Calculated results with some random noise added

Formula & Space group & System & Functional & Remark & Result \\
\hline
sapphire (Al2O3) & - & C_O-Ca_Al complex & approximate HSE06 & - & ε(+1/-1) above the valence band maximum 3.9 eV \\
monoclinic ZrO2 & P21/c & complex of substitutional Cl on the O sublattice and Ga on the Zr site & approximate HSE06 & - & 0/-2 ionization level above the VBM 4.92 eV \\
β-Ga2O3 & - & C at a site normally held by O as a nearest neighbour of the H_i defect & approximate HSE06 & C_O–H_i(+5) may not be converged; the host may rearrange around C_O–H_i(+5) & transition level above valence band (+5/+3) 1.33 eV \\
monoclinic HfO2 & P21/c & Sr at a site normally held by Hf immediately neighbouring a single F atom replacing O & approximate HSE06 & at or just beyond a band edge in HSE06 & transition level for -1/-2 relative to the VBM 6.2 eV \\
β-Si3N4 & - & C on the Si site paired with a vacancy on the N site & approximate HSE06 & C_Si–v_N can rearrange into a lower defect & 0/-1 ionization level above the VBM 3.85 eV \\
zinc-blende ZnSe & F-43m & substitutional Al on the Zn sublattice paired with substitutional Cl on the Se sublattice & approximate HSE06 & the host may rearrange around Al_Zn–Cl_Se(0) & +2/0 level, VBM-referenced 2.22 eV \\
wurtzite GaN & - & H_i defect in the first coordination shell of one S atom in place of a host N atom & approximate HSE06 & - & transition level above valence band (+2/0) 1.81 eV \\
wurtzite BeO & - & F at a site normally held by O immediately neighbouring a single Be vacancy & approximate HSE06 & - & transition level above valence band (+1/0) 0.93 eV \\
Hf0.5Zr0.5O2 in hafnia's polar orthorhombic form, with Hf and Zr in alternate (001) planes & - & complex of Al replacing a Hf atom and a Si atom occupying a Hf site & approximate HSE06 & - & position of the 0/-1 level above the VBM 1.21 eV \\
4H-SiC & - & nearest-neighbor pair of silicon replacing a carbon atom and a Mg_Si substitution & approximate HSE06 & Mg_Si–Si_C(+4) may not be converged & energy of the +4/+3 transition above the valence band top 0.73 eV \\
h-BN & P63/mmc & substitutional Mg on the B site paired with substitutional Be on the B site at nearest-neighbour distance & approximate HSE06 & Be_B–Mg_B(-1) has rearranged away from the named sites; Be_B–Mg_B(-2) has rearranged away from the named sites & thermodynamic charge transition level (-1/-2) from the valence band 2.78 eV \\
tungstenite (WS2) & P63/mmc & extra H atom between lattice sites with the W vacancy as its nearest neighbour & approximate HSE06 & - & (0/-1) level measured from the valence band maximum 0.44 eV \\
zinc-blende AlAs & - & complex of Si replacing an Al atom and the Al vacancy & approximate HSE06 & Si_Al–v_Al can rearrange into a lower defect & transition level above valence band (-1/-2) 0.83 eV \\
hafnon, HfSiO4 & - & B at a site normally held by Si next to a vacancy on the O sublattice & approximate HSE06 & - & 0/-1 ionization level above the VBM 5.61 eV \\
InGaZnO4 & P2/m & Sn on In's site next to a vacancy of Ga, an ordered alloy & approximate HSE06 & Sn_In–v_Ga(+3) can rearrange into a lower defect; the host may rearrange around Sn_In–v_Ga(+3); Sn_In–v_Ga(+2) can rearrange into a lower defect; the host may rearrange around Sn_In–v_Ga(+2) & thermodynamic +3/+2 level above the valence band 0.83 eV \\
wurtzite AlN & - & C_N-C_N complex & approximate HSE06 & C_N–C_N(+4) may not be converged; C_N–C_N(+3) may not be converged & thermodynamic +4/+3 level above the valence band 0.72 eV \\
cubic GaAs & - & H interstitial immediately neighbouring the In-on-Ga substitution & approximate HSE06 & - & E(+1/-1) − E_VBM 1.38 eV \\
CaF2 & Fm-3m & lanthanum on the calcium site paired with a V_F vacancy & approximate HSE06 & - & ε(0/-1) referenced to the valence band edge 9.21 eV \\
rutile SnO2 & - & nearest-neighbour configuration of Al at a site normally held by Sn and a single Al atom replacing Sn & approximate HSE06 & - & +1/0 level relative to the VBM 0.37 eV \\
rock-salt MgO & - & B on Mg's site next to a vacancy of Mg & approximate HSE06 & - & ε(0/-1) − E_V 0.97 eV \\
zinc-blende SiGe & F-43m & Si vacancy, an ordered alloy & approximate HSE06 & at or just beyond a band edge in HSE06 & transition level above valence band (+2/+1) -0.35 eV \\
alpha-quartz SiO2 & P3221 & nearest-neighbour configuration of a single Sn atom replacing Si and S substituting for O & approximate HSE06 & - & location of ε(+1/0) above the valence band edge 1.53 eV \\
rutile GeO2 & - & Si_Ge substitution beside a nitrogen atom occupying an oxygen site & approximate HSE06 & N_O–Si_Ge(+4) has rearranged away from the named sites & position of the +4/0 level above the VBM 0.59 eV \\
hexagonal La2O3 & P-3m1 & N at an O site paired with a V_La vacancy & approximate HSE06 & N_O–v_La(+4) may not be converged & +4/+2 charge-state transition energy above the VBM 1.62 eV \\